Output of a DFT surrogate (not first-principles results)

We ran ML-r2SCAN with HSE06 band edges on an YAg/CdS(0001) Schottky junction (remark: this method failed a lab check) and found that its hole barrier is 2.5 eV.
We ran ML-r2SCAN with HSE06 band edges on a V3Si/β-Ga2O3(001) Schottky junction (remark: this method failed a lab check) and found that its hole barrier is 4.1 eV.